compound & space group & system & method & remark & result \\
\hline
CrPd2Te2 & P21/m & - & ML-r²SCAN & - & modulus of rigidity 20.5 GPa \\
ML ZrNCl supported on Nb (110) & - & - & ML-r2SCAN+rVV10 with HSE06 band edges & this method failed a lab check & n-SBH -0.15 eV \\
monoclinic Zn$_3$PdPt$_7$Ta & P2 & - & ML-r²SCAN & - & modulus of rigidity 75 GPa \\
orthorhombic Cd$_2$Be$_3$MgCa$_6$Se$_{12}$ & Imm2 & vacant Se site (VSe) & ML-r2SCAN with HSE06 band edges & further charges may be stable & trap level E$_t$ − E$_v$ (+1/0) 1.55 eV \\
YO2 & C2/m & - & ML-DD-RSH-CAM & - & predicted band gap 7.45 eV \\
tetragonal CoMg$_6$SbO$_8$ & P4/mmm & - & ML-r2SCAN+U & - & m$_e$* 1.51 m_0 \\
amorphous Co64Zr19Mg17 & - & - & ML-r²SCAN & a learned potential made the glass; the modulus is about 15% above a fully relaxed glass's & Young's modulus (Y) 106 GPa \\
La2PbGeO6 & C2/m & - & ML-r2SCAN+U & - & hole effective mass m$_p$* 1.38 m_0 \\
monoclinic MgBa$_5$O$_6$ & C2/m & interstitial Ba diffusion, ion charge: 2, path: the easiest & ML-r2SCAN on a learned potential's paths & - & migration barrier 0.52 eV \\
CaMnSe2 & P-4m2 & (201) surface & ML-r2SCAN+rVV10 & - & ionization energy 5.10 eV \\
MnSi2B2O8 & P-3 & - & ML-r2SCAN+U & - & hole effective mass m$_p$* 14.7 m_0 \\
rhombohedral Mg$_6$Pd$_{12}$Ir & R$\bar{3}$ & - & ML-r²SCAN & - & plasma frequency ω$_p$ 3.17 eV \\
Mg$_3$Sb$_2$ (01$\bar{1}$1)/Ti$_2$N (110) interface & - & - & ML-r2SCAN+rVV10 & this method failed a lab check & work of separation (WoS) 2.56 J m-2 \\
tetragonal In$_4$Zr$_5$ & P4$_1$2$_1$2 & - & ML-r²SCAN & - & ΔE$_f$ -0.35 eV atom⁻¹ \\
amorphous Sb23Ga6Si7Se64 & - & - & ML-r2SCAN+D3 & a learned potential made the glass & predicted energy gap excluding band tails 1.61 eV \\
In0.375Al0.625P0.9375Sb0.0625/Si0.6875Ge0.28125Sn0.03125 on Si(001) & - & - & ML-HSE06 with spin–orbit coupling & this method failed a lab check & conduction band offset ΔE$_c$ (positive if lower in the first layer) -0.06 eV \\